# Properties predicted by machine learning for known or invented materials (not simulated directly)

With ML-r²SCAN+rVV10, we obtain for K2Ce2MgSe6 in C2/m a conduction-band effective mass of 41 mₑ.

With ML-HSE06 with spin–orbit coupling, we obtain for the junction between ZnₓCd₁₋ₓSe (x = 0.5625) and AlSb (substrate: GaSb(001)) (remark: this method failed a lab check) a valence band step from AlSb to Zn₀.₅₆₂₅Cd₀.₄₃₇₅Se of -1.02 eV.

With ML-HSE06, we obtain for InLaOTe₂ in Aem2, orthorhombic a high-frequency dielectric constant of 8.4.

With an ML model of the study of a defect (r²SCAN, against HSE06's band edges), we obtain for a Sb-for-Si substitution in InNdO₁₂Pb₂Si₃Sr in C2/c, monoclinic (remark: further charges may be stable) a defect formation energy E_f (E_F at midgap, most favorable chemical potentials) of 1.41 eV.

Calculations on glassy TeO₂–Sc₂O₃–Al₂O₃–TiO₂ (78.2 mol% TeO₂, 8 mol% Sc₂O₃, 6.9 mol% Al₂O₃, 6.9 mol% TiO₂) with ML-HSE06 (remark: a learned potential made the glass) yield a predicted energy gap including band tails of 3.61 eV.

Calculations on AuErSn in F4̄3m, cubic with ML-r2SCAN yield a static dielectric constant of 20.0.

Calculations on the (310) surface of PtSn4 in P4/nbm with ML-r2SCAN yield a work function Φ of 4.28 eV.

With ML-r²SCAN with HSE06 band edges, we obtain for Tm on Sn's site in TiSnO4 in Cm (in the growth that favours it most) (remark: further charges may be stable) a formation energy with the Fermi level at midgap of 0.90 eV.

Calculations on a neutral S vacancy in MgCaS2 in Pnma (S-rich) with ML-HSE06+D3 yield a ΔE_f of 4.69 eV.

With ML-r²SCAN+rVV10, we obtain for glassy Bi₂O₃–TeO₂–SiO₂ (72.4 mol% Bi₂O₃, 17.2 mol% TeO₂, 10.3 mol% SiO₂) (remark: a learned potential made the glass) a ΔE_form of -1.41 eV/atom.

With ML-r²SCAN with HSE06's shift, we obtain for amorphous Hf57Y32Al11 oxide (remark: a learned potential made the glass; this method failed a lab check) a predicted optical gap E_opt from Tauc extrapolation of 5.55 eV.

With ML-r²SCAN+rVV10, we obtain for monolayer GeS in contact with Ni(100) an energy per unit area to separate the interface into unrelaxed slabs of 3.51 J/m².